Machine-learning estimates, not calculations

According to ML-HSE, a pair made of a F-on-O substitution and a S-on-O substitution in ordered Hf0.5Zr0.5O2 (Pc) (alloy in an ordered configuration) (remark: shallow levels aren't counted) has a (3+/+) thermodynamic transition level below the conduction band edge of 3.63 eV.